Estimates, from a fitted model

# ML-estimated thermal conductivity [W m⁻¹ K⁻¹]; ML-estimated melting point T_m [K]; ML-estimated energy of formation [eV/atom]; ML-estimated volume per atom [Å³/atom]
Na2Ag4S3 | 0.51, 1066, -0.52, 20
Co3TeS3Cl | 2.77, 1114, -0.52, 18.0
Na8Si2Ga6Se17 | 0.79, 950, -1.01, 25
KC3I12Br | 0.69, 400, 0.11, 38
KYbO2 | 4.29, 2078, -3.01, 15.3
K2Zn3O4 | 3.95, 1442, -1.72, 14.5
As2GeMg | 8.4, 1056, -0.34, 24
BeGeP2 | 56, 1633, -0.36, 17.4
LuBiS3 | 0.91, 1441, -1.24, 24
BaRuSeO6 | 3.00, 1309, -1.62, 14.7
ScIrNi | 13.0, 1843, -0.66, 15.0
Yb3In5O12 | 6.0, 2272, -2.66, 13.2
CsF0.95Br0.05 | 0.72, 944, -2.85, 28
NaYbAl2O5 | 4.96, 2005, -3.30, 11.1
Cd(TmTe2)2 | 1.25, 1506, -1.24, 33
Sr0.883Pb0.117S (Fm-3m) | 1.96, 2007, -2.19, 27
Li2Ho4SO10 | 2.04, 1911, -3.20, 12.6
Sc0.32Gd1.68Ge2Se7 | 0.91, 1203, -1.12, 26
MoSO5 | 3.30, 661, -1.60, 14.2
Ce2Fe12P7 | 3.91, 1584, -0.70, 12.9
BaMn1.79Fe0.21As2 | 1.99, 1628, -0.80, 23
Na6MgSi2Te8 | 0.60, 909, -0.79, 31
magnesium germanium diphosphide | 21.5, 1318, -0.41, 22
LiV3PbO9 | 1.55, 1040, -2.22, 13.1
Rb3BSe3 | 0.76, 793, -1.07, 34
LiGe4Bi3Te9 | 0.60, 767, -0.29, 30
MnAg2Bi4Te8 | 0.73, 901, -0.24, 31
Zn0.4Ba0.6SnAs2 | 1.09, 1126, -0.52, 28
Mn2VGe | 13.2, 1546, -0.31, 12.9
TbBiO3 | 1.43, 1698, -2.53, 15.3
NiGeSe | 3.54, 1167, -0.39, 16.2
Sc2Si2Se7 | 2.23, 1322, -1.15, 25